Surrogate-model predictions

## wurtzite AlN (P63mc), substitutional Ge on the Al sublattice beside substitutional As on the N sublattice
surrogate HSE06 results
energy released by the reaction As_N(+2) + Ge_Al(+1) → As_N–Ge_Al(+3): -0.84 eV